Machine-learning estimates, not calculations

crystal & theory & remark & work of separation [J/m²] \\
\hline
orthorhombic V6Si5(010) grown on orthorhombic Nb5B6(010) & ML-estimated r2SCAN+rVV10 & - & 4.2 \\
Sc(0001) on Si-ended CoSi(111) (FeSi structure) & ML-estimated r2SCAN+rVV10 & this method has passed no lab check, and failed one on pairs that react & 4.03 \\
sodium(110)/lithium aluminate (100) (γ-LiAlO2 type) & ML-estimated r2SCAN+rVV10 & this method failed a lab check: a work of adhesion's change between two substrates & 0.31 \\
tetragonal Hf5Te4(100) grown on cubic gallium antimonide (110) & ML-estimated r2SCAN+rVV10 & this method failed a lab check: work of separation & 0.52 \\
hexagonal zirconium(10-10) grown on orthorhombic barium cerate (010) & ML-estimated r2SCAN+rVV10 & this method failed a lab check: work of separation & 2.16 \\
orthorhombic platinum monogermanide (001) grown on cubic YPt3(100) & ML-estimated r2SCAN+rVV10 & - & 3.47 \\
cubic lead telluride (100) grown on cubic carbon(111) & ML-estimated r2SCAN+rVV10 & - & 2.03 \\
I-42m Cu2ZnGeS4(001) on Pa-3 PtP2(100) & ML-estimated r2SCAN+rVV10 & - & 0.95 \\
tetragonal tungsten disilicide (101) grown on tetragonal indium(101) & ML-estimated r2SCAN+rVV10 & - & 1.64 \\
P21/m TaS3(10-1) on I41/a CaMoO4(112) & ML-estimated r2SCAN+rVV10 & this method failed a lab check: work of separation & 0.34 \\
Tl(0001) on C(0001) (graphite structure) & ML-estimated r2SCAN+rVV10 & this method failed its lab check & 0.41 \\
orthorhombic sodium magnesium fluoride (010) grown on hexagonal magnesium telluride (11-20) & ML-estimated r2SCAN+rVV10 & - & 0.73 \\